Estimated by a model fitted to DFT

Within estimated HSE06, C substituting for Hf adjacent to Y substituting for Hf in hafnium silicate (HfSiO4) (space group I4_1/amd) (remark: shallow levels aren't counted) is found to have a (1+/0) donor level above the valence band of 0.76 eV. Within surrogate HSE06, interstitial W (W_i) diffusion in polar orthorhombic hafnium oxide (space group Pca2_1) (q=+4) is found to have a migration barrier of 2.68 eV. Within estimated HSE06, Br on N's site next to Mg on Ga's site in wurtzite GaN (space group P63mc) is found to have a pair binding energy (positive means attraction) for neutral defects of 3.87 eV. Be substituting for Al adjacent to Ti substituting for Al in α-alumina (space group R-3c) was studied in estimated HSE06, where its pair binding energy (positive means attraction) for Be_Al^{1-} + Ti_Al^{0} -> (Be_Al–Ti_Al)^{1-} equals 0.21 eV. P substituting for C adjacent to an interstitial Cl atom in 4H-silicon carbide was studied in ML-HSE06, where its pair binding energy (positive means attraction) for EF = Ev + Eg/2 equals -0.52 eV. Interstitial Fe (Fe_i) diffusion in diamond-cubic germanium (space group Fd-3m) (q=+2) was studied in ML-predicted HSE06, where its migration barrier equals 0.49 eV. Within ML-estimated r2SCAN, diffusion of N-site Co via N vacancies in WC-type tantalum nitride (space group P-6m2) is found to have a migration barrier of 4.7 eV. Au migration by the interstitial mechanism in ZrO2 (space group P42/nmc) (tetragonal, charge -1) was studied in ML-HSE06, where its migration barrier equals 1.32 eV.